# A fitted model's guesses for materials that may not exist (not simulated directly)

monoclinic CuAl$_{3}$PN$_{5}$ (P2$_{1}$) by ML-hybrid DFT (HSE06) -> clamped-ion polarisability 13.2 Å³ per formula unit
orthorhombic KCo$_{4}$RhF$_{12}$ (Pbcm) by ML-hybrid DFT (HSE06) -> clamped-ion polarisability 18.3 Å³ per formula unit
FeNb3O8 (P21/c) by ML-hybrid DFT (HSE06) -> clamped-ion polarisability 22.4 Å³ per formula unit
tetragonal CuSi$_{2}$BAs$_{4}$ (I-4) by ML-r²SCAN and r²SCAN+rVV10 -> clamped-ion polarisability 28.0 Å³ per formula unit
Sr2MgZrS5 (Cmc21) by ML-DFT (r2SCAN) -> clamped-ion polarisability 31.1 Å³ per formula unit
orthorhombic ZnGeAsP (I2$_{1}$2$_{1}$2$_{1}$) by ML-DFT (r2SCAN) -> clamped-ion polarisability 15.7 Å³ per formula unit
monoclinic Sr$_{6}$Ti$_{5}$V$_{2}$W$_{2}$O$_{23}$ (C2/m) by ML-r²SCAN+U and PBEsol+U -> clamped-ion polarisability 65.5 Å³ per formula unit
trigonal LiSnCrF$_{6}$ (P-31c) by ML-hybrid DFT (HSE06) -> clamped-ion polarisability 10.4 Å³ per formula unit
orthorhombic In$_{3}$AsSe$_{2}$S (Pmn2$_{1}$) by ML-hybrid DFT (HSE06) -> clamped-ion polarisability 32.3 Å³ per formula unit
CrInO3 (P63/mmc) by ML-r²SCAN+U and HSE06 -> clamped-ion polarisability 7.1 Å³ per formula unit
K2(NO3)Br (Pnma) by ML-hybrid DFT (HSE06) -> clamped-ion polarisability 9.7 Å³ per formula unit
orthorhombic BaCaMgN$_{2}$ (Pna2$_{1}$) by ML-r²SCAN and r²SCAN+rVV10 -> clamped-ion polarisability 13.5 Å³ per formula unit
orthorhombic SrSnB$_{2}$WO$_{8}$ (Cmc2$_{1}$) by ML-DFT (r2SCAN) -> clamped-ion polarisability 19.0 Å³ per formula unit
La2Gd3Y3Lu8O24 (R3) by ML-hybrid DFT (HSE06) -> clamped-ion polarisability 60.3 Å³ per formula unit
monoclinic Ba$_{2}$Cd(PO$_{4}$)$_{2}$ (P2$_{1}$/c) by ML-hybrid DFT (HSE06) -> clamped-ion polarisability 17.8 Å³ per formula unit
InBr3 (C2/m) by ML-r²SCAN and r²SCAN+rVV10 -> clamped-ion polarisability 14.0 Å³ per formula unit
trigonal CaTiTeO$_{6}$ (P-31c) by ML-hybrid DFT (HSE06) -> clamped-ion polarisability 12.9 Å³ per formula unit
tetragonal Cu$_{2}$BeSnS$_{4}$ (I-42m) by ML-hybrid DFT (HSE06) -> clamped-ion polarisability 23.9 Å³ per formula unit
orthorhombic CaMn$_{2}$FeNiF$_{12}$ (Pna2$_{1}$) by ML-r²SCAN+U and HSE06 -> clamped-ion polarisability 17.8 Å³ per formula unit
orthorhombic Ti$_{2}$In$_{3}$Co$_{4}$S$_{3}$O$_{8}$ (Pmn2$_{1}$) by ML-r²SCAN+U and HSE06 -> clamped-ion polarisability 48.3 Å³ per formula unit
MgCu3Mo4O16 (Cmme) by ML-r²SCAN+U and HSE06 -> clamped-ion polarisability 37.9 Å³ per formula unit
triclinic Ba$_{2}$C$_{3}$Se$_{5}$S$_{3}$ (P-1) by ML-hybrid DFT (HSE06) -> clamped-ion polarisability 44.1 Å³ per formula unit
monoclinic barium selenite (BaSeO$_{3}$) (P2$_{1}$/m) by ML-DFT (r2SCAN) -> clamped-ion polarisability 8.8 Å³ per formula unit
trigonal MgMnIrO$_{6}$ (P-31c) by ML-hybrid DFT (HSE06) -> clamped-ion polarisability 15.6 Å³ per formula unit